Approximate values from a learned model for possibly hypothetical materials

Compound	Space group	Method	ε″ (interband, 5 eV)
SnIn₂Cr₃Ca₃	Amm2, no. 38	ML-r²SCAN	5.44
BiCrV₂NbAs₄	P2₁/c, no. 14	ML-r²SCAN	11.8
SnAlSr₂N	P4/mmm, no. 123	ML-r²SCAN	5.22
Zn₂CuPd₃	P4/mmm, no. 123	ML-r²SCAN	5.53
Zr4AuPo	Cmmm	ML-r²SCAN	9.4
Mg₂V₆BRh₉	P6/mmm, no. 191	ML-r²SCAN	9.1
Zr₆NiMg	P4/mmm, no. 123	ML-r²SCAN	7.49
ScHf2Ni3	P1	ML-r²SCAN	9.5
Zn₇Rh₄Mg	P1̄, no. 2	ML-r²SCAN	8.9
La₄Zn₂Fe₁₈Si₇W₃	P4/mmm, no. 123	ML-r²SCAN	9.0
SrAg2ZnGa2	P-3m1	ML-r²SCAN	3.80
TiZr₇Mg₃₂Ge₁₆	P4₂/mnm, no. 136	ML-r²SCAN	7.14